| Crystal | Functional | Remark | Result |
|---|---|---|---|
| amorphous Ga<sub>0.8</sub>Si<sub>0.2</sub>O<sub>1.6</sub> in contact with InP | ML-r2SCAN with hybrid band edges | a learned potential made the glass; this method failed a lab check | CBO (Ga<sub>0.8</sub>Si<sub>0.2</sub>O<sub>1.6</sub> relative to InP) 1.12 eV |
| amorphous Zn0.8Ta0.2O1.11N0.12 on InAs | ML-r2SCAN with hybrid band edges | a learned potential made the glass; this method failed a lab check | CBO (Zn<sub>0.8</sub>Ta<sub>0.2</sub>O<sub>1.11</sub>N<sub>0.12</sub> relative to InAs) 1.68 eV |
| amorphous Si<sub>0.7</sub>Al<sub>0.3</sub>N<sub>1.23</sub> in contact with 1L-WS<sub>2</sub> | ML-r2SCAN with hybrid band edges | a learned potential made the glass; this method failed a lab check | CBO (Si<sub>0.7</sub>Al<sub>0.3</sub>N<sub>1.23</sub> relative to WS<sub>2</sub>) 1.40 eV |
| amorphous BNO<sub>4</sub> in contact with GaN | ML-r2SCAN with hybrid band edges | a learned potential made the glass; this method failed a lab check | CBO (BNO<sub>4</sub> relative to GaN) 2.88 eV |
| amorphous Ta<sub>0.7</sub>Pr<sub>0.3</sub>O<sub>2.2</sub> in contact with 4H-SiC | ML-r2SCAN with hybrid band edges | a learned potential made the glass; this method failed a lab check; 4f levels left out | CBO (Ta<sub>0.7</sub>Pr<sub>0.3</sub>O<sub>2.2</sub> relative to 4H-SiC) 0.36 eV |
| amorphous Hf<sub>0.8</sub>Al<sub>0.2</sub>O<sub>1.9</sub> in contact with 1L-MoS<sub>2</sub> | ML-r2SCAN with hybrid band edges | a learned potential made the glass; this method failed a lab check | CBO (Hf<sub>0.8</sub>Al<sub>0.2</sub>O<sub>1.9</sub> relative to MoS<sub>2</sub>) 2.36 eV |
| amorphous Hf<sub>2</sub>Nd<sub>2</sub>O<sub>7</sub> in contact with GaN | ML-r2SCAN with hybrid band edges | a learned potential made the glass; this method failed a lab check; 4f levels left out | CBO (Hf<sub>2</sub>Nd<sub>2</sub>O<sub>7</sub> relative to GaN) 1.72 eV |
| amorphous Hf<sub>0.4</sub>Ge<sub>0.6</sub>O<sub>2</sub> in contact with SiGe | ML-r2SCAN with hybrid band edges | a learned potential made the glass; this method failed a lab check | CBO (Ge<sub>0.6</sub>Hf<sub>0.4</sub>O<sub>2</sub> relative to SiGe) 1.29 eV |
| amorphous Y<sub>0.5</sub>B<sub>0.5</sub>O<sub>0.91</sub>N<sub>0.39</sub> in contact with 4H-SiC | ML-r2SCAN with hybrid band edges | a learned potential made the glass; this method failed a lab check | CBO (Y<sub>0.5</sub>B<sub>0.5</sub>O<sub>0.91</sub>N<sub>0.39</sub> relative to 4H-SiC) 0.91 eV |
| amorphous Y<sub>0.9</sub>Ge<sub>0.1</sub>O<sub>1.55</sub> in contact with GaN | ML-r2SCAN with hybrid band edges | a learned potential made the glass; this method failed a lab check | CBO (Y<sub>0.9</sub>Ge<sub>0.1</sub>O<sub>1.55</sub> relative to GaN) 1.42 eV |
| amorphous Ca<sub>0.6</sub>Si<sub>0.4</sub>O<sub>1.4</sub> in contact with GaN | ML-r2SCAN with hybrid band edges | a learned potential made the glass; this method failed a lab check | CBO (Ca<sub>0.6</sub>Si<sub>0.4</sub>O<sub>1.4</sub> relative to GaN) 2.45 eV |
| amorphous Si<sub>0.8</sub>Tm<sub>0.2</sub>O<sub>1.9</sub> in contact with 4H-SiC | ML-r2SCAN with hybrid band edges | a learned potential made the glass; this method failed a lab check; 4f levels left out | CBO (Si<sub>0.8</sub>Tm<sub>0.2</sub>O<sub>1.9</sub> relative to 4H-SiC) 2.33 eV |
| amorphous Tm<sub>0.9</sub>Ta<sub>0.1</sub>O<sub>1.6</sub> in contact with GaN | ML-r2SCAN with hybrid band edges | a learned potential made the glass; this method failed a lab check; 4f levels left out | CBO (Tm<sub>0.9</sub>Ta<sub>0.1</sub>O<sub>1.6</sub> relative to GaN) 1.56 eV |
| amorphous P<sub>2</sub>O<sub>5</sub> in contact with Ge<sub>7</sub>Sn | ML-r2SCAN with hybrid band edges | a learned potential made the glass; this method failed a lab check | CBO (P<sub>2</sub>O<sub>5</sub> relative to Ge<sub>7</sub>Sn) 4.61 eV |
| amorphous P0.7Si0.3O2.35 on Si | ML-r2SCAN with hybrid band edges | a learned potential made the glass; this method failed a lab check | CBO (P<sub>0.7</sub>Si<sub>0.3</sub>O<sub>2.35</sub> relative to Si) 3.73 eV |
| amorphous HoTaO<sub>4</sub> in contact with 4H-SiC | ML-r2SCAN with hybrid band edges | a learned potential made the glass; this method failed a lab check; 4f levels left out | CBO (HoTaO<sub>4</sub> relative to 4H-SiC) 0.30 eV |
| amorphous Nb<sub>2</sub>O<sub>5</sub> in contact with InP | ML-r2SCAN with hybrid band edges | a learned potential made the glass; this method failed a lab check | CBO (Nb<sub>2</sub>O<sub>5</sub> relative to InP) 1.23 eV |
| amorphous Pr<sub>0.8</sub>B<sub>0.2</sub>O<sub>1.5</sub> in contact with InGaAs<sub>2</sub> | ML-r2SCAN with hybrid band edges | a learned potential made the glass; this method failed a lab check; 4f levels left out | CBO (Pr<sub>0.8</sub>B<sub>0.2</sub>O<sub>1.5</sub> relative to InGaAs<sub>2</sub>) 2.87 eV |
| amorphous Ti<sub>0.9</sub>La<sub>0.1</sub>O<sub>1.95</sub> in contact with GaAs | ML-r2SCAN with hybrid band edges | a learned potential made the glass; this method failed a lab check | CBO (Ti<sub>0.9</sub>La<sub>0.1</sub>O<sub>1.95</sub> relative to GaAs) 0.70 eV |
| amorphous SmAlO<sub>4</sub> in contact with GaN | ML-r2SCAN with hybrid band edges | a learned potential made the glass; this method failed a lab check; 4f levels left out | CBO (SmAlO<sub>4</sub> relative to GaN) 2.10 eV |
| amorphous Al<sub>0.9</sub>Sr<sub>0.1</sub>Se<sub>1.45</sub> in contact with 4H-SiC | ML-r2SCAN with hybrid band edges | a learned potential made the glass; this method failed a lab check | CBO (Al<sub>0.9</sub>Sr<sub>0.1</sub>Se<sub>1.45</sub> relative to 4H-SiC) 0.65 eV |
| amorphous Nb<sub>0.8</sub>Be<sub>0.2</sub>O<sub>1.6</sub>N<sub>0.4</sub> in contact with 4H-SiC | ML-r2SCAN with hybrid band edges | a learned potential made the glass; this method failed a lab check | CBO (Nb<sub>0.8</sub>Be<sub>0.2</sub>O<sub>1.6</sub>N<sub>0.4</sub> relative to 4H-SiC) -0.59 eV |
| amorphous TiZrO4 on GaSb | ML-r2SCAN with hybrid band edges | a learned potential made the glass; this method failed a lab check | CBO (TiZrO<sub>4</sub> relative to GaSb) 1.11 eV |
| amorphous La<sub>0.7</sub>Sn<sub>0.3</sub>O<sub>1.65</sub> in contact with GaN | ML-r2SCAN with hybrid band edges | a learned potential made the glass; this method failed a lab check | CBO (La<sub>0.7</sub>Sn<sub>0.3</sub>O<sub>1.65</sub> relative to GaN) 0.71 eV |
| amorphous Zr0.6Ba0.4O1.6 on 4H-SiC | ML-r2SCAN with hybrid band edges | a learned potential made the glass; this method failed a lab check | CBO (Zr<sub>0.6</sub>Ba<sub>0.4</sub>O<sub>1.6</sub> relative to 4H-SiC) 0.33 eV |
| amorphous Be<sub>0.6</sub>Zr<sub>0.4</sub>O<sub>1.4</sub> in contact with GaSb | ML-r2SCAN with hybrid band edges | a learned potential made the glass; this method failed a lab check | CBO (Be<sub>0.6</sub>Zr<sub>0.4</sub>O<sub>1.4</sub> relative to GaSb) 2.40 eV |
| amorphous Dy<sub>0.8</sub>Ta<sub>0.2</sub>O<sub>1.7</sub> in contact with GaN | ML-r2SCAN with hybrid band edges | a learned potential made the glass; this method failed a lab check; 4f levels left out | CBO (Dy<sub>0.8</sub>Ta<sub>0.2</sub>O<sub>1.7</sub> relative to GaN) 1.57 eV |
| amorphous Ge<sub>0.7</sub>Al<sub>0.3</sub>O<sub>1.85</sub> in contact with 4H-SiC | ML-r2SCAN with hybrid band edges | a learned potential made the glass; this method failed a lab check | CBO (Ge<sub>0.7</sub>Al<sub>0.3</sub>O<sub>1.85</sub> relative to 4H-SiC) 0.17 eV |
| amorphous Mg0.9Y0.1O1.05 on 4H-SiC | ML-r2SCAN with hybrid band edges | a learned potential made the glass; this method failed a lab check | CBO (Mg<sub>0.9</sub>Y<sub>0.1</sub>O<sub>1.05</sub> relative to 4H-SiC) -0.19 eV |
| amorphous Nb0.6Sc0.4O2.1 on 4H-SiC | ML-r2SCAN with hybrid band edges | a learned potential made the glass; this method failed a lab check | CBO (Nb<sub>0.6</sub>Sc<sub>0.4</sub>O<sub>2.1</sub> relative to 4H-SiC) -0.13 eV |
| amorphous Zr<sub>0.3</sub>Si<sub>0.7</sub>O<sub>2</sub> in contact with GaAs | ML-r2SCAN with hybrid band edges | a learned potential made the glass; this method failed a lab check | CBO (Si<sub>0.7</sub>Zr<sub>0.3</sub>O<sub>2</sub> relative to GaAs) 3.07 eV |
| amorphous P0.5Si0.5O1.64N0.41 on 4H-SiC | ML-r2SCAN with hybrid band edges | a learned potential made the glass; this method failed a lab check | CBO (P<sub>0.5</sub>Si<sub>0.5</sub>O<sub>1.64</sub>N<sub>0.41</sub> relative to 4H-SiC) 3.65 eV |